Surrogate-model predictions

1. NbSe<sub>2</sub> (0001)/Ru (0001) junction: surrogate r2SCAN+rVV10 work per unit area to separate the interface into two free surfaces 2.03 J m⁻²
2. LaCu<sub>2</sub> (10-11)/ThN (111) junction: surrogate r2SCAN+rVV10 work per unit area to separate the interface into two free surfaces 2.13 J m⁻²
3. ZnGeP<sub>2</sub> (100)/Ba<sub>3</sub>P<sub>2</sub>O<sub>8</sub> (01-15) junction: surrogate r2SCAN+rVV10 work per unit area to separate the interface into two free surfaces 0.6 J m⁻²
4. Ba<sub>2</sub>NF (10-14)/SnO<sub>2</sub> (101) junction: surrogate r2SCAN+rVV10 work per unit area to separate the interface into two free surfaces 1.45 J m⁻²
5. Fm-3m Co2FeAl(110) on I4/mmm In(001): surrogate r2SCAN+rVV10 work per unit area to separate the interface into two free surfaces 2.09 J m⁻²
6. BeTe (110)/monoclinic Al<sub>2</sub>O<sub>3</sub> (100) junction: surrogate r2SCAN+rVV10 work per unit area to separate the interface into two free surfaces 0.27 J m⁻²
7. P4mm PbTiO3(100) on Pnma BiCuS2(001): surrogate r2SCAN+rVV10 work per unit area to separate the interface into two free surfaces 0.6 J m⁻²
8. Nb<sub>2</sub>AlC (0001)/HfB<sub>12</sub> (111) junction: surrogate r2SCAN+rVV10 work per unit area to separate the interface into two free surfaces 8.28 J m⁻²
9. AuSn<sub>4</sub> (001)/LaBi (100) junction: surrogate r2SCAN+rVV10 work per unit area to separate the interface into two free surfaces 0.91 J m⁻²
10. C2/m TaTe2(20-1) on Fm-3m DyH2(111): surrogate r2SCAN+rVV10 work per unit area to separate the interface into two free surfaces 1.32 J m⁻²
11. I41/a SrWO4(001) on F-43m ZnSe(110): surrogate r2SCAN+rVV10 work per unit area to separate the interface into two free surfaces 0.44 J m⁻²
12. Cmcm LaRh(010) on P63/mmc Co(0001): surrogate r2SCAN+rVV10 work per unit area to separate the interface into two free surfaces 2.54 J m⁻²
13. Fm-3m Ag(100) on Fd-3m Ca2Ta2O7(110): surrogate r2SCAN+rVV10 (remark: this method failed a lab check: work of separation) work per unit area to separate the interface into two free surfaces 0.51 J m⁻²
14. Pt<sub>3</sub>Ge (101)/BaSb<sub>2</sub>O<sub>6</sub> (11-20) junction: surrogate r2SCAN+rVV10 (remark: this method failed a lab check: work of separation) work per unit area to separate the interface into two free surfaces 1.38 J m⁻²
15. Fd-3m LaNi2(111) on P3121 BeF2(10-10): surrogate r2SCAN+rVV10 (remark: this method failed a lab check: work of separation) work per unit area to separate the interface into two free surfaces 1.24 J m⁻²
16. TmAu (110)/β-W (100) junction: surrogate r2SCAN+rVV10 work per unit area to separate the interface into two free surfaces 3.62 J m⁻²